Wherever a method is named below, the value is a machine-learned estimate of what it would give, not a calculation or measurement. Some random noise has been added.

The surrogate hybrid DFT (HSE06) data give the binding energy (drop in energy from two distant neutral defects to one neutral pair) for the Pt adatom directly beside an adsorbed S atom in 1L-MoS2 as 2.7 eV.
With the surrogate DFT (r2SCAN) functional, the interfacial work of separation for the Bi(0001)/fluorite-structured ThO2(111) boundary decorated with 3.3e14 atoms/cm² of Cl (remark: not checked against measurements) works out to 0.1 J m-2.
Within the surrogate hybrid DFT (HSE06) approximation, the binding energy (positive if they attract) (between neutral defects) for the complex formed by B in an interstitial position and substitutional Pt (B_i–Pt_Si) in Si takes the value 2.0 eV.
Surrogate hybrid DFT (HSE06) | silver at an interstitial site next to a magnesium substitutional on boron (Ag_i–Mg_B) in cubic BAs (F-43m, #216) | binding energy of the complex (neutral pair from neutral constituents, isolated defects minus complex) | 4.13 eV
Applied to Ba(110) on N-terminated antiperovskite-structured Ti3AlN(001) with C at 2.38 monolayer coverage where the two meet (remark: not checked against measurements), surrogate DFT (r2SCAN) gives the film-substrate work of separation (including relaxation, with the impurity remaining on the surface where it is more stable) as about 2.9 J m-2.
In the case of a film of Rh(111) on monazite-structured LaPO4(010) with O at 8.1 atoms per nm² at the interface (remark: not checked against measurements), the relaxed film-substrate work of separation from surrogate DFT (r2SCAN) is 0.34 J m-2.
In surrogate DFT (r2SCAN), the interfacial dopant segregation energy associated with the Sc/SiGe(100) heterointerface hosting interstitial Mn (remark: an idealized interface) is about -1.9 eV.
Based on surrogate hybrid DFT (HSE06), the complex binding energy (neutral pair from neutral constituents, > 0 is attractive) for $\mathrm{S_{O}}$-$\mathrm{Pd_{i}}$ in anatase titania (I4$_{1}$/amd, tetragonal) is estimated at about 0.61 eV.
Evaluating the pairing energy (neutral pair from neutral constituents, positive if bound) for a nearest-neighbor H_{i}–Hf_{i} pair in rutile GeO2 (P42/mnm) with surrogate hybrid DFT (HSE06) gives about -0.5 eV.
The surrogate hybrid DFT (HSE06) functional places the pairing energy (positive means attraction) for neutral defects for Ru_{i}-Zn_{Ge} in diamond-cubic germanium (#227) at about 1.5 eV.
Question: For Nb(110) on scheelite-structured LiYF4(101) with Mg at 9.9 atoms per nm² trapped beneath the film (remark: not checked against measurements), what is the relaxed work of separation in surrogate DFT (r2SCAN)? Answer: about 0.73 J m-2.
The surrogate DFT (r2SCAN) number for the interfacial dopant segregation energy of interstitial Nb at the interface between Re and Si(110) (remark: an idealized interface) is -2.68 eV.
Checked the surrogate DFT (r2SCAN) interfacial dopant segregation energy for an interface between amorphous Ta0.8B0.2O2.3 and Si3Ge(001) containing S on a host lattice site (remark: an idealized interface; a learned potential made the glass) and got about -1.5 eV.
